YRu<sub>2</sub>Zn<sub>2</sub>Ag in No. 123 was studied in ML-DFT-r2SCAN, where its 11 component of the elastic stiffness tensor in Voigt notation equals 220 GPa.
ScFe<sub>4</sub>Pt in No. 216 was studied in ML-DFT-r2SCAN, where its 11 component of the elastic stiffness tensor in Voigt notation equals 226 GPa.
Within ML-DFT-r2SCAN, Ca<sub>10</sub>La<sub>6</sub>Y<sub>5</sub>Sc<sub>4</sub> in No. 3 is found to have a 11 component of the elastic stiffness tensor in Voigt notation of 50 GPa.
Ti2Si2ScSe in P4mm was studied in ML-DFT-r2SCAN, where its 11 component of the elastic stiffness tensor in Voigt notation equals 218 GPa.